These calculated values have been blurred a little, so none is exact

We ran approximate HSE06 on a V_N vacancy in orthorhombic Si2N2O (remark: v_N can rearrange into a lower defect; at or just beyond a band edge in HSE06) and found that its transition level above valence band (-2/-3) is 6.68 eV.
We ran approximate HSE06 on an extra N atom between lattice sites adjacent to the C-on-Si substitution in 4H-SiC (P63mc) (remark: C_Si–N_i(-1) can rearrange into a lower defect; C_Si–N_i can rearrange into a lower defect; N_i can rearrange into a lower defect) and found that its energy lowering upon pairing, C_Si(0) + N_i(-1) → C_Si–N_i(-1) is 1.39 eV.
We ran approximate HSE06 on C on N's site next to a vacancy of N in wurtzite AlN and found that its transition level above valence band (+2/+1) is 1.57 eV.
We ran approximate HSE06 on a vacant B site directly beside a single N vacancy in BN (F-43m) and found that its position of the -1/-2 level above the VBM is 3.09 eV.
We ran approximate r2SCAN on W_Ti with a neighbouring V_Ti in Ti (hcp) and found that its long-range migration barrier (within the (0 0 1) plane) is 0.93 eV.
We ran approximate HSE06 on the nearest-neighbour configuration of a single C interstitial and Bi on the Si sublattice in diamond cubic Si (Fd-3m) (remark: the host may rearrange around Bi_Si–C_i(-1)) and found that its energy gain upon Bi_Si(0) + C_i(-1) → Bi_Si–C_i(-1) is 0.89 eV.
When a N_O substitution next to a Sr_La substitution in rhombohedral LaAlO3 (R-3c) is calculated with approximate HSE06, the charge transition level (-1/-2) below the conduction band minimum is 3.26 eV.
We ran approximate HSE06 on Mg on Sc's site next to interstitial H in bixbyite Sc2O3 and found that its energy gain upon Mg_Sc(-1) + H_i(+1) → Mg_Sc–H_i(0) is 0.24 eV.
We ran approximate HSE06 on Mg at a site normally held by In with the Zn-on-In substitution as its nearest neighbour in bixbyite In2O3 (remark: the host may rearrange around Mg_In–Zn_In(+1); the host may rearrange around Zn_In(+1)) and found that its pair binding energy (Mg_In(0) + Zn_In(+1) → Mg_In–Zn_In(+1)) is 1.69 eV.
When Pd(i) in the 0 charge state in SiO2 (P3221) (α-quartz) is calculated with approximate r2SCAN, the hopping barrier for long-range diffusion (along [0 0 1]) is 0.1 eV.
We ran approximate r2SCAN on mobile interstitial H in charge state -1 in zinc-blende ZnS and found that its migration barrier (in all three dimensions) is 1.3 eV.
We ran approximate HSE06 on a vacancy of C next to a vacancy of C in cubic diamond (C) and found that its transition level above valence band (-1/-2) is 3.53 eV.
When Mo on W's site next to a vacancy of W in 2H-WS2 is calculated with approximate HSE06, the -1/-2 charge-state transition energy above the VBM is 0.82 eV.
When a complex of a fluorine atom occupying an oxygen site and a tantalum atom occupying a hafnium site in Hf0.5Zr0.5O2 in hafnia's polar orthorhombic form, with Hf and Zr in alternate (001) planes is calculated with approximate HSE06 (remark: some electrons of Ta_Hf(-3) may be the host's own), the defect-pair binding energy for F_O(+1) + Ta_Hf(-3) → F_O–Ta_Hf(-2) is 0.43 eV.
When interstitially diffusing B in CoSi2 (Fm-3m) (fluorite-type) is calculated with approximate r2SCAN (remark: The final single points moved r2SCAN's barrier by -0.30 eV, so it depends on the k-points, or on which electronic state a run finds; In r2SCAN a form with the displaced host atom further from the guest, or the host further rearranged, lies up to 0.7 eV below the lowest compact form), the migration barrier (in all three dimensions) is 1.48 eV.
We ran approximate HSE06 on F migration by the interstitial mechanism in Cu2O (Pn-3m) (cuprite, charge -1) (remark: The lowest form's or the saddle's largest moves, in the smaller cell and then in HSE06, add up to over 0.8 Å, so HSE06's value is less sure) and found that its migration barrier (in all three dimensions) is 0.28 eV.
When a vacancy on the germanium site in germanium is calculated with approximate HSE06, the ε(-3/-4) − E_V is 0.66 eV.
When an extra, interstitial O atom in crystalline InGaZnO4, with Ga and Zn ordered in rows is calculated with approximate HSE06, the CBM-referenced depth of ε(+1/0) is 2.7 eV.
When O on the N site beside O on the N site in β-Si3N4 (P63/m) is calculated with approximate HSE06, the binding energy at E_F = mid-gap is -0.89 eV.
We ran approximate HSE06 on the 1NN complex of N occupying one O site with Ba occupying one Hf site in m-HfO2 (remark: Ba_Hf–N_O(+4) may not be converged; the host may rearrange around Ba_Hf–N_O(+4); the host may rearrange around Ba_Hf(+1); a lower state of Ba_Hf(+1) may be missing; the host may rearrange around N_O(+6); N_O(+6) may not be converged) and found that its binding energy evaluated at the host's own trapped hole's level is 1.31 eV.
We ran approximate HSE06 on the C_O–V_O complex [0] in α-Al2O3 and found that its migration barrier (in all three dimensions) is 2.98 eV.
When Ag interstitial carrying total charge +1 in GaSb (zinc-blende) is calculated with approximate r2SCAN, the diffusion barrier (in all three dimensions) is 0.56 eV.
When one H atom in an interstitial position next to the O vacancy in cubic Y2O3 (Ia-3) is calculated with approximate HSE06, the ε(-1/-2) measured down from the conduction band edge is -0.12 eV.
We ran approximate HSE06 on Al at a Ga site paired with a Li atom occupying a Ga site in beta-Ga2O3 and found that its equilibrium binding energy at the host's own trapped hole's level is 0.06 eV.